Task: estimate the ML-HSE06 with spin-orbit coupling where it matters, averaged at 300 K result for CdBeTe₂ (Pna2₁) (carriers: holes).
Answer: avg. m_h* at the HSE06 level 0.5 mₑ

Task: estimate the ML-r²SCAN result for ZnPdPt₂O₆ (Cmmm).
Answer: effective mass of electrons 2.4 mₑ